Estimates, from a fitted model

Table. ML-estimated characteristic Debye temperature [K].
Tb2Se3: 239
Ba0.007Sr0.985Nb0.05V0.95O2.91: 574
Os2NaO6: 352
YCr2CAu: 331
NiZnS2: 317
Zn2Mn0.6Cu0.4Au: 241
Ga13Ni: 298
ReTi4Si3: 507
ScRh0.12Co0.88Si: 496
Ca2Sb2S6: 252
MoReLa (P213): 215
Ni2Mg3P: 441
AlSb0.69As0.31: 320
YRh2B2: 333
Co2B8Mo4: 747
In2YNa9: 179